non-crystalline W-Ba-O (cation ratio W:Ba = 80:20) was studied in ML-r2SCAN+rVV10 (remark: a learned potential made the glass), where its Young's modulus equals 33.7 GPa.